None of the values below was calculated or measured; each is a machine-learned estimate of what the named method would yield. Some random noise has been added.

If you need the pair binding strength (energy by which the neutral pair lies below its separate neutral constituents) for the H_i defect next to the Na_i defect in β-Ga2O3, surrogate HSE06 gives about 0.4 eV.
When Sb occupying one N site and a single Ag interstitial in adjacent positions in the cubic BN lattice is treated with surrogate HSE06, the neutral binding energy (referenced to the two isolated neutral defects, positive if pairing is favoured) is 1.0 eV.
Estimated binding energy (separated minus paired, all defects neutral) for one N atom in an interstitial position with the Br_Se substitutional defect as its nearest neighbour in ZnSe (surrogate HSE06): 1.8 eV.
For reference, the surrogate HSE06 defect-pair binding energy for the N monovacancy paired with the Na-on-Ga substitution at nearest-neighbour distance in wurtzite GaN (remark: all defects neutral) is 4.7 eV.
Applied to substitutional Br on the S site adjacent to the Br_S substitutional defect in bulk 2H-WS2, surrogate HSE06 gives the binding energy (drop in energy from two distant neutral defects to one neutral pair) as about 0.6 eV.
Estimated pair stabilization energy (energy saved by combining two neutral defects into a neutral complex) for the first-neighbour pair formed by Au on the W sublattice and a single O adatom in monolayer WSe2 (surrogate HSE06): 0.5 eV.
At the surrogate HSE06 level, the complex binding energy (sum of the two neutral formation energies minus that of the neutral pair) for a single Mn atom replacing W with an extra Pt atom between lattice sites as its nearest neighbour in WSe2 (P63/mmc) is 0.9 eV.
We consider interstitial S and a single C interstitial in adjacent positions in the α-quartz SiO2 lattice (remark: all defects neutral), for which the surrogate HSE06 defect-defect binding energy is 1.8 eV.
The surrogate HSE06 data give the defect binding energy (pair and separate parts all uncharged, positive means bound) for a single Mo interstitial immediately neighbouring an extra F atom between lattice sites in zinc-blende AlAs as about 1.6 eV.
In the surrogate HSE06 description of the first-neighbour pair formed by one Si atom in place of a host O atom and a single Ni interstitial in TiO2 (P42/mnm), the defect-pair binding energy (all species neutral, positive for attraction) is 1.3 eV.
In the case of one Hf atom in an interstitial position and the Ni_i defect in adjacent positions in the rock-salt MgO lattice, the binding energy (energy released when two neutral defects form a neutral pair) from surrogate HSE06 is 2.3 eV.
The table lists the surrogate HSE06 pair binding energy (neutral charge states, negative if unbound) for a complex of a single Sn atom replacing Zr and the Bi-on-O substitution at nearest-neighbour separation in monoclinic ZrO2 as 0.6 eV.
The surrogate HSE06 value of the pair binding energy for a single Sc interstitial and As at a site normally held by O on neighbouring sites in monoclinic ZrO2 (remark: all defects neutral) is about 3.5 eV.
